Estimates, from a fitted model

# ML-estimated Debye temperature Θ_D [kelvin]; ML-estimated total thermal conductivity [W/m·K]; ML-estimated coefficient of thermal expansion [10⁻⁶/K]; ML-estimated atomic volume [Å³ per atom]; ML-estimated H_V [GPa]
NbCuSe2 is 230 2.45 12.4 18.79 2.7
Rh₇Si₆Yb₄ is 330 19.6 10.1 15.78 9
Ti2GaGe0.16N0.84 is 560 18.8 9.6 13.29 3.8
ZrWTiV [Im-3m] is 260 19.3 7.5 17.52 4.5
Sc2Tl5In2SbO11 is 260 1.29 13.5 15.85 3.1
Ge₂In₃PdYb₃ is 200 10.5 16.6 22.1 3.2
TiCoAs is 480 10.1 10.2 13.64 7.5
AlCr4SiC is 600 6.3 11.1 11.67 7.3